ML estimates for possibly hypothetical materials (not calculations)

Calculations on strontium calcium zinc silicide (SrCaZn$_2$Si$_2$) in P$\bar{3}$m1, #164 with ML-r2SCAN yield an interband imaginary permittivity ε″ at 3 eV of 10.0.
Calculations on Ca2ScBi in Cmcm with ML-r²SCAN+rVV10 yield an interband imaginary permittivity ε″ at 3 eV of 9.9.
Calculations on the Pb-Pd-Fe compound Pb$_3$PdFe$_4$ in P31m, #157 with ML-r2SCAN yield an interband imaginary permittivity ε″ at 3 eV of 12.9.
With ML-r2SCAN, we obtain for the Ca-Ag-Hf compound Ca$_3$Ag$_2$Hf in P$\bar{3}$m1, #164 an interband imaginary permittivity ε″ at 3 eV of 4.98.
With ML-r²SCAN+rVV10, we obtain for yttrium bismuth telluride (Y$_4$Bi$_3$Te$_2$) in C2/m, #12 an interband imaginary permittivity ε″ at 3 eV of 11.9.
With ML-r2SCAN, we obtain for Mo3Mn in P4/mmm an interband imaginary permittivity ε″ at 3 eV of 24.0.
Calculations on the Mn-Rh compound Mn$_4$Rh in Immm, #71 with ML-r2SCAN yield an interband imaginary permittivity ε″ at 3 eV of 18.3.
Calculations on AgAuNi$_6$Pd$_2$Rh$_2$ in P$\bar{4}$2$_1$m, #113 with ML-r2SCAN yield an interband imaginary permittivity ε″ at 3 eV of 11.1.